Machine-learning estimates, not calculations

When the first-neighbour pair formed by one Ga atom in place of a host Si atom and one Al atom in place of a host Si atom in silicon is calculated with estimated HSE06 (remark: shallow levels aren't counted), the ε(-1/-2) above the valence band maximum is 0.85 eV. When a defect pair of the vanadium interstitial and a tellurium vacancy in cubic cadmium(II) telluride is calculated with ML-HSE, the E_b for V_Te (q = 0) + vanadiumᵢ (q = +1) → (V_Te–vanadiumᵢ) (q = +1) (energy released on pairing) is 0.76 eV. We ran ML-predicted HSE06 on the Li_Al-Al_i pair in wurtzite AlN and found that its reaction energy gain for Li_Al(-1) + Al_i(+3) → Li_Al–Al_i(+2) is 4.13 eV. When the nearest-neighbour configuration of Ta substituting for W and the Ta_W substitutional defect in bulk 2H-WSe2 is calculated with ML-estimated HSE06, the binding energy (Fermi level at mid-gap) is -0.56 eV. We ran surrogate r2SCAN on the -1 state of interstitial Ga in rock-salt MgO and found that its activation energy for migration is 0.92 eV. We ran surrogate HSE06 on substitutional La on the Hf site with an empty Zr lattice site as its nearest neighbour in Hf0.5Zr0.5O2 in hafnia's polar orthorhombic form, with Hf and Zr in alternate (001) planes and found that its binding energy (positive if they attract) (La_Hf(-1) + v_Zr(-1) → La_Hf–v_Zr(-2)) is 0.66 eV. We ran estimated HSE06 on a nearest-neighbor pair of Ge substituting for Sn and an Ag_Sn substitution in rutile SnO2 (P42/mnm) and found that its binding energy (positive if they attract) (Ag_Sn(+1) + Ge_Sn(0) → Ag_Sn–Ge_Sn(+1)) is 0.45 eV. We ran ML-estimated r2SCAN on the +2 state of the interstitial Si atom in LiTaO3 (R3c) (rhombohedral) and found that its activation energy for migration is 1.6 eV. When B interstitial in charge state +3 in GeO2 (α-quartz) is calculated with ML-predicted r2SCAN, the diffusion barrier is 0.91 eV. When B on Ti's site next to O on Ti's site in anatase TiO2 (I41/amd) is calculated with ML-predicted HSE06 (remark: shallow levels aren't counted), the ε(+2/+1) − E_V is 0.8 eV. When the Ta_Hf substitutional defect and the P_O substitutional defect on neighbouring sites in monoclinic HfO2 is calculated with estimated HSE06, the reaction energy gain for P_O(+1) + Ta_Hf(+1) → P_O–Ta_Hf(+2) is 0.14 eV. When Te occupying one O site paired with Zr substituting for Sn at nearest-neighbour distance in litharge-type SnO is calculated with ML-estimated HSE06 (remark: shallow levels aren't counted), the +1/0 ionization level above the VBM is 0.14 eV.